Estimates from a network trained on simulations for known or invented materials.

* triclinic CsHfF5 in #2: ML-r2SCAN meta-GGA splitting between the lowest and second-lowest conduction bands 0.15 eV
* monoclinic TlPb2InSe4 in #9, at 300 K: ML-r²SCAN+rVV10 specific-heat-weighted anharmonic phonon linewidth in percent of frequency 6.71